Surrogate-model predictions

LaCd(100) (Pm-3m) on a DyH2(110) (Fm-3m) substrate was studied in estimated r2SCAN+rVV10, where its work of separation (WoS) equals 1.43 J m-2.

Within estimated r2SCAN+rVV10, Cmcm ZrSi(010) on Pm-3m Ni3Si(110) is found to have a work of separation (WoS) of 4.12 J m-2.

VH2(110) (Fm-3m) on a SiC(100) (F-43m) substrate was studied in estimated r2SCAN+rVV10 (remark: this method failed a lab check: work of separation), where its work of separation (WoS) equals 3.9 J m-2.

TiSi2(010) (Fddd) on an IrGe(101) (Pnma) substrate was studied in estimated r2SCAN+rVV10, where its work of separation (WoS) equals 3.25 J m-2.

TaO2(110) (P4_2/mnm) on a Pt2Si(112) (I4/mmm) substrate was studied in estimated r2SCAN+rVV10, where its work of separation (WoS) equals 1.53 J m-2.

Within estimated r2SCAN+rVV10, Al(001) on NbN(110) (rock salt structure) (remark: this method has passed no lab check, and failed one on pairs that react) is found to have an interfacial cleavage energy of 2.93 J m-2.

P-6m2 MoC(11-20) on P63/mmc BaNiO3(11-20) was studied in estimated r2SCAN+rVV10 (remark: this method failed a lab check: work of separation), where its work of separation (WoS) equals 1.98 J m-2.

SrPd2(111) (Fd-3m) on a FeAl3Si2(110) (Pbcn) substrate was studied in estimated r2SCAN+rVV10, where its work of separation (WoS) equals 2.23 J m-2.